A fitted model's guesses for real and hypothetical materials (not calculations).

* Hf$_{2}$FeSb$_{9}$ (hafnium iron antimonide) (P4/mmm): ML-DFT (r2SCAN) lowest plasma frequency 2.23 eV
* La-Sn-Y compound La$_{6}$Sn$_{2}$Y (C2/m): ML-DFT (r2SCAN) lowest plasma frequency 1.93 eV